Estimated by a model fitted to DFT

compound, functional, remark, work of separation [J/m²]
P42/mnm CrO2(100) on P41212 MgAs4(101), ML-predicted r2SCAN+rVV10, this method failed a lab check: work of separation, 1
Zr2InN(0001)/Ta3B2(110) stack, ML-predicted r2SCAN+rVV10, -, 4.9
Ti2InN(0001)/PdGe(011) stack, ML-predicted r2SCAN+rVV10, -, 3.5
Ga2AsP(112) [zincblende (110)]/AlP(110) stack, ML-predicted r2SCAN+rVV10, -, 2.1
P63/mmc GaS(0001) on P21/m TiS3(10-1), ML-predicted r2SCAN+rVV10, -, 0.3
α-W(110)/LuRh2(100) stack, ML-predicted r2SCAN+rVV10, -, 4.7
Pm-3m BaMoO3(110) on F-43m CdS(110), ML-predicted r2SCAN+rVV10, this method failed a lab check: work of separation, 1.3
Se(10-10)/tetragonal PbTiO3(100) stack, ML-predicted r2SCAN+rVV10, -, 0.4
V2C(010)/NbAs2(001) stack, ML-predicted r2SCAN+rVV10, -, 3.9
Ti3B4(001)/YGa2(10-11) stack, ML-predicted r2SCAN+rVV10, -, 2.4
Sr2Ru3O10(10-1)/SiS2(110) stack, ML-predicted r2SCAN+rVV10, this method failed a lab check: work of separation, 0.3
FePt(101)/LiPb(11-20) stack, ML-predicted r2SCAN+rVV10, -, 2.1